Estimates for ideal, clean interfaces

estimated r2SCAN+rVV10 run on ZrMo2(111) [Fd-3m]/BaCO3(100) [Pnma] junction (remark: this method failed a lab check: work of separation) finished: work of separation = 1.3 J/m²